Surrogate-model predictions

## P-6m2 LiPd(0001) on R-3m PtCoO2(0001)
ML-estimated r2SCAN+rVV10 results
work of separation: 5.65 J/m²

## V(110)/rock salt-structured CaO(001)
ML-estimated r2SCAN+rVV10 results
remark: this method failed a lab check: a work of adhesion's change between two substrates
work of separation: 1.22 J/m²

## orthorhombic LaScO₃(100) grown on rhombohedral RbHoO₂(10-11)
ML-estimated r2SCAN+rVV10 results
work of separation: 1.12 J/m²

## P63/mmc Nb2AlC(0001) on Fddd BaAu2P4(001)
ML-estimated r2SCAN+rVV10 results
remark: this method failed a lab check: work of separation
work of separation: 3.86 J/m²

## orthorhombic Ti₃B₄(001) grown on MAX-phase Zr₂InN(10-10)
ML-estimated r2SCAN+rVV10 results
work of separation: 2.28 J/m²

## cubic Pd₁₃Te₃(111) grown on cubic MgPd(111)
ML-estimated r2SCAN+rVV10 results
work of separation: 3.57 J/m²

## cubic AuZn(100) grown on TaN(11-20) [P-62m]
ML-estimated r2SCAN+rVV10 results
work of separation: 2.03 J/m²

## Pm-3m Sc3InN(110) on Fm-3m Cu(100)
ML-estimated r2SCAN+rVV10 results
work of separation: 2.55 J/m²